Surrogate-model predictions

Task: estimate the ML-estimated HSE06 result for a pair made of a substitutional Mo impurity at the Ti site and a substitutional S impurity at the O site (MoTi–SO) in anatase (TiO<sub>2</sub>).
Answer: binding energy (energy released on pairing) for neutral defects 0.15 eV

Task: estimate the ML-predicted HSE06 result for a pair made of a substitutional La impurity at the B site and the N vacancy (LaB–VN) in zinc-blende BN.
Answer: binding energy (energy released on pairing) for La<sub>B</sub><sup>0</sup> + V<sub>N</sub><sup>+1</sup> ⇌ (La<sub>B</sub>–V<sub>N</sub>)<sup>+1</sup> 3.25 eV

Q: What does surrogate HSE06 give for a pair made of a substitutional S impurity at the O site and a substitutional Y impurity at the Hf site (SO–YHf) in monoclinic HfO<sub>2</sub> (P2<sub>1</sub>/c) (remark: shallow levels aren't counted)?
A: The trap depth E<sub>c</sub> − E<sub>t</sub> (+3/+1) is 3.99 eV.

Q: What does ML-HSE06 give for Li on Ga's site next to Nb on Ga's site in beta-Ga2O3 (C2/m)?
A: The binding energy (energy released on pairing) for E<sub>F</sub> at midgap is 2.11 eV.

Task: estimate the ML-HSE06 result for a pair made of a substitutional Mn impurity at the Ga site and a substitutional W impurity at the Ga site (MnGa–WGa) in wurtzite GaN (P6<sub>3</sub>mc) (remark: shallow levels aren't counted).
Answer: trap depth E<sub>c</sub> − E<sub>t</sub> (+2/+1) 1.84 eV

Q: What does surrogate HSE06 give for migration of the Al<sub>In</sub>–V<sub>In</sub> pair in zinc-blende InP (F-43m) (triply negative)?
A: The migration barrier is 2.31 eV.

Task: estimate the ML-HSE06 result for a pair made of a substitutional Ba impurity at the Zr site and a substitutional Ti impurity at the Zr site (BaZr–TiZr) in monoclinic ZrO<sub>2</sub> (P2<sub>1</sub>/c).
Answer: binding energy (energy released on pairing) for E<sub>F</sub> at the CBM -0.1 eV

Task: estimate the ML-predicted HSE06 result for a pair made of the Zr vacancy and interstitial Be (V<sub>Zr</sub>–Be<sub>i</sub>) in zircon (ZrSiO<sub>4</sub>).
Answer: binding energy (energy released on pairing) for E<sub>F</sub> at the VBM 1.06 eV

Task: estimate the surrogate HSE06 result for diffusion of interstitial Br in α-quartz GeO<sub>2</sub> (P3<sub>1</sub>21) (triply positive).
Answer: migration barrier 1.13 eV

Task: estimate the ML-HSE06 result for a pair made of a substitutional Li impurity at the Si site and interstitial O (Li<sub>Si</sub>–O<sub>i</sub>) in beta-Si<sub>3</sub>N<sub>4</sub> (remark: shallow levels aren't counted).
Answer: trap level E<sub>t</sub> − E<sub>v</sub> (-1/-2) 2.15 eV

Task: estimate the ML-r2SCAN result for diffusion of interstitial Sb in rock-salt MgO (Fm-3m) (triply positive).
Answer: migration barrier 2.27 eV

Task: estimate the estimated HSE06 result for a pair made of a substitutional La impurity at the Al site and interstitial Ni (La<sub>Al</sub>–Ni<sub>i</sub>) in wurtzite AlN.
Answer: binding energy (energy released on pairing) for neutral defects 0.33 eV

Task: estimate the ML-r2SCAN result for migration of the Se<sub>Ti</sub>–V<sub>Ti</sub> pair in rock-salt TiN (Fm-3m).
Answer: migration barrier 4.03 eV

Task: estimate the estimated HSE06 result for a pair made of a substitutional As impurity at the Si site and interstitial Mn (As<sub>Si</sub>–Mn<sub>i</sub>) in 4H-SiC.
Answer: binding energy (energy released on pairing) for neutral defects 0.59 eV

Q: What does ML-estimated HSE06 give for Al on Si's site next to interstitial Be in diamond cubic Si (Fd-3m)?
A: The binding energy (energy released on pairing) for neutral defects is 1.22 eV.

Task: estimate the surrogate HSE06 result for a pair made of a substitutional F impurity at the As site and a substitutional Ga impurity at the Al site (FAs–GaAl) in zinc-blende AlAs (F-43m) (remark: shallow levels aren't counted).
Answer: trap level E<sub>t</sub> − E<sub>v</sub> (0/-2) 1.89 eV

Task: estimate the estimated HSE06 result for As on O's site next to Mg on Zn's site in wurtzite ZnO (P63mc).
Answer: binding energy (energy released on pairing) for As<sub>O</sub><sup>-1</sup> + Mg<sub>Zn</sub><sup>0</sup> ⇌ (As<sub>O</sub>–Mg<sub>Zn</sub>)<sup>-1</sup> -0.23 eV

Q: What does surrogate r2SCAN give for diffusion of interstitial Br in zinc-blende GaP (F-43m) (singly negative)?
A: The migration barrier is 0.98 eV.

Q: What does ML-estimated HSE06 give for a pair made of a substitutional S impurity at the O site and a Zn antisite on the Ga site (SO–ZnGa) in InGaZnO<sub>4</sub> (P2/m) (alloy in an ordered configuration)?
A: The binding energy (energy released on pairing) for neutral defects is 1.02 eV.

Task: estimate the ML-estimated HSE06 result for a pair made of a substitutional Cd impurity at the Si site and interstitial Li (Cd<sub>Si</sub>–Li<sub>i</sub>) in alpha-quartz SiO<sub>2</sub> (P3<sub>2</sub>21).
Answer: binding energy (energy released on pairing) for Cd<sub>Si</sub><sup>-2</sup> + Li<sub>i</sub><sup>+1</sup> ⇌ (Cd<sub>Si</sub>–Li<sub>i</sub>)<sup>-1</sup> 2.74 eV

Task: estimate the ML-estimated HSE06 result for a pair made of a substitutional N impurity at the O site and a substitutional Sc impurity at the In site (NO–ScIn) in c-In<sub>2</sub>O<sub>3</sub> (remark: shallow levels aren't counted).
Answer: trap level E<sub>t</sub> − E<sub>v</sub> (+4/+3) 0.83 eV

Q: What does ML-predicted HSE06 give for F on As's site next to Se on As's site in zinc-blende GaAs (F-43m) (remark: shallow levels aren't counted)?
A: The trap depth E<sub>c</sub> − E<sub>t</sub> (+3/+1) is 1.02 eV.

Q: What does ML-predicted r2SCAN give for diffusion of interstitial Si in rhombohedral LiTaO<sub>3</sub> (R3c) (doubly negative)?
A: The migration barrier is 1.01 eV.

Q: What does estimated HSE06 give for a pair made of a substitutional Al impurity at the Y site and a substitutional Li impurity at the Y site (AlY–LiY) in cubic Y<sub>2</sub>O<sub>3</sub>?
A: The binding energy (energy released on pairing) for Al<sub>Y</sub><sup>+1</sup> + Li<sub>Y</sub><sup>0</sup> ⇌ (Al<sub>Y</sub>–Li<sub>Y</sub>)<sup>+1</sup> is 1.33 eV.